Machine-learned estimates follow: all values approximate what the named method would give, and none is a calculation or measurement. Some random noise has been added.

With ML-HSE06, the vacancy-dopant cluster binding energy (amount by which the neutral cluster lies below all its isolated neutral parts) for the Ga2C2V complex in germanium is about 1.3 eV.
Our ML-HSE06 estimate of the pairing energy (isolated neutral defects minus neutral pair, positive if bound) for the 1NN complex of the Si_Ge substitutional defect with an interstitial Ti atom in germanium is 0.65 eV.
The predicted neutral binding energy (referenced to the two isolated neutral defects, positive if pairing is favoured) for an extra Zn atom between lattice sites and Ag substituting for Si on neighbouring sites in silicon, using ML-HSE06, is 1.9 eV.
As for the Ag_i defect trapped by a dopant-vacancy complex of composition Sb3V in silicon, the capture energy (drop in energy on adding one neutral interstitial to the neutral cluster) with ML-HSE06 comes out at 3.1 eV.
Next is the complex formed when one W atom in an interstitial position joins a vacancy whose nearest neighbours include one As in germanium, where ML-HSE06 puts the interstitial binding energy (relative to the existing neutral cluster and a distant neutral interstitial, positive if bound) at 3.2 eV.
Evaluating the pair binding energy (energy of the isolated neutral defects minus that of the neutral pair) for the nearest-neighbour pair of an extra Nb atom between lattice sites and Be substituting for Si in Si with ML-HSE06 gives about 2.5 eV.
